These calculated values have been blurred a little, so none is exact

Calculations on Si at a site normally held by Hf next to one F atom in place of a host O atom in HfO2 (space group Pca21) with approximate HSE06 yield a complex binding energy with E_F at mid-gap of 1.26 eV.
With approximate HSE06, we obtain for Fe replacing a Ga atom next to a S atom occupying an O site in monoclinic Ga2O3 (remark: Fe_Ga–S_O(+5) may not be converged; the host may rearrange around Fe_Ga–S_O(+5); S_O(+4) may not be converged; the host may rearrange around S_O(+4)) a binding energy (positive if they attract) (Fe_Ga(+1) + S_O(+4) → Fe_Ga–S_O(+5)) of 0.2 eV.
With approximate HSE06, we obtain for a nearest-neighbor pair of the tin vacancy and potassium replacing a tin atom in alpha-SnO a binding energy (positive if they attract) (between neutral defects) of 0.11 eV.